Estimates, from a fitted model

# ML-estimated total thermal conductivity [W/mK]; ML-estimated volume per atom [Å³]
ZnAl4Se7, 2.13, 24.0
AlVCu2, 22.6, 13.08
LaCoS, 4.81, 19.89
Pnma BSbSe3, 1.38, 24.5
TeSnO, 3.12, 23.0
Ba2SiTe2S2, 0.83, 31.2
CaSe0.03O0.97, 16.6, 14.20
Cs3YFe2F12, 1.45, 18.27
Zr0.55Ti0.45CoSb, 11.7, 17.92
BeAl1.94Cr0.06Se4, 4.60, 22.3
Cc Ag2In2GeSe5.8O0.2, 0.52, 25.9
CoCdBi (F-43m, #216), 9.5, 20.3
Na7Ga3Te2Se6, 0.80, 26.8
LaH3Ge3O6, 1.37, 13.99
Y3Co5O12, 7.7, 10.78
ZrF2, 7.0, 13.06